Within ML-r²SCAN+U+rVV10, the (001) surface of InAsO4 (C2/m) is found to have an ionization potential of 8.05 eV.
Within ML-r²SCAN+rVV10, the (10-14) facet of NaNp3Rb3S8 (R-3m) is found to have an ionization potential of 4.29 eV.
Within ML-r²SCAN+rVV10, the (100) surface of Cs3NbSe4 (Pnma) is found to have an ionization potential of 4.34 eV.
Within ML-r2SCAN meta-GGA, the (1 0 0) facet of C2CaGa2 (Pnnm) is found to have an ionization potential of 2.90 eV.
The (2 2 1) facet of O9Ta2Ti2 (Cmmm) was studied in ML-r2SCAN meta-GGA, where its ionization potential equals 7.37 eV.
Within ML-r2SCAN meta-GGA, the (1 0 -1) facet of Ag6S2Te (C2/c) is found to have an ionization potential of 5.41 eV.
The (01-12) facet of Al7O12Sc (R3) was studied in ML-r2SCAN meta-GGA, where its ionization potential equals 6.46 eV.
Within ML-r2SCAN meta-GGA, the (041) surface of Ra2Ta2O7 (Cmcm) is found to have an ionization potential of 5.42 eV.
Within ML-r2SCAN meta-GGA, the (1 0 -2) facet of potassium lanthanum tetraphosphate (KLaP4O12) (P2_1) is found to have an ionization potential of 7.03 eV.
Within ML-r²SCAN+rVV10, the (1 1 0) facet of thallium chloride (TlCl) (P2_13) is found to have an ionization potential of 5.90 eV.
The (1 3 1) facet of F4NdRb (Cmc2_1) was studied in ML-r²SCAN+rVV10 (remark: 4f levels left out), where its ionization potential equals 7.56 eV.
The (3 0 1) facet of ClIN2Ti2 (Pmma) was studied in ML-r²SCAN+rVV10, where its ionization potential equals 5.98 eV.
Within ML-r2SCAN meta-GGA, the (0 0 1) facet of Ge2O5Rb2 (P2_1/c) is found to have an ionization potential of 4.76 eV.
Within ML-r2SCAN meta-GGA, the (2-1-12) facet of O6SrTeTi (P312) is found to have an ionization potential of 6.97 eV.
Within ML-r2SCAN meta-GGA, the (1 1 1) facet of BeBi2O4 (Fddd) is found to have an ionization potential of 4.64 eV.
Within ML-r2SCAN meta-GGA, the (0001) facet of I2O12Sr5 (R-3) is found to have an ionization potential of 4.54 eV.
Within ML-r²SCAN+D4, the (0 0 1) facet of Br7I3Ra3Zr2 (Pmmn) is found to have an ionization potential of 3.63 eV.
The (0001) facet of CrN4Si2 (P6_3/mmc) was studied in ML-r²SCAN+rVV10, where its ionization potential equals 5.87 eV.
The (0 0 1) facet of germanium dioxide (GeO2) (Pnma) was studied in ML-r²SCAN+rVV10, where its ionization potential equals 8.31 eV.
The (11-20) facet of nitrogen trifluoride (NF3) (R3m) was studied in ML-r2SCAN meta-GGA, where its ionization potential equals 9.07 eV.
Within ML-r2SCAN meta-GGA, the (190) surface of Cs2TlVO4 (Cmc21) is found to have an ionization potential of 4.17 eV.
The (1 0 0) facet of CaIrO8SbSnZn (P2_1) was studied in ML-r2SCAN meta-GGA, where its ionization potential equals 4.62 eV.
Within ML-r2SCAN meta-GGA, the (001) surface of KNdYCuS4 (P2221) (remark: 4f levels left out) is found to have an ionization potential of 3.07 eV.
The (1 1 0) facet of Cs3O4Ru (P2/c) was studied in ML-r2SCAN meta-GGA, where its ionization potential equals 2.20 eV.
Within ML-r²SCAN+rVV10, the (130) surface of Rb7Y6TlGe3Te16 (Cc) is found to have an ionization potential of 4.04 eV.
Within ML-r2SCAN meta-GGA, the (1 0 -1) facet of Be2Cs2O9Si3 (P2_1/c) is found to have an ionization potential of 5.47 eV.
The (1 1 0) facet of Al6In7P12Sb (C2/c) was studied in ML-r²SCAN+rVV10, where its ionization potential equals 5.49 eV.
Within ML-r²SCAN+rVV10, the (2 0 1) facet of AlSe2 (Pnma) is found to have an ionization potential of 5.77 eV.
Within ML-r²SCAN+rVV10, the (11-26) facet of BiCu3Te3 (R-3) is found to have an ionization potential of 4.63 eV.
Within ML-r2SCAN meta-GGA, the (1 1 1) facet of Cd5Fe4Ga6Te20 (Pbcm) is found to have an ionization potential of 5.14 eV.
The (1 0 1) facet of Te4Y2Zn (Pnma) was studied in ML-r²SCAN+rVV10, where its ionization potential equals 5.26 eV.
The (111) surface of BeV2O4 (P21/c) was studied in ML-r²SCAN+U, where its ionization potential equals 4.55 eV.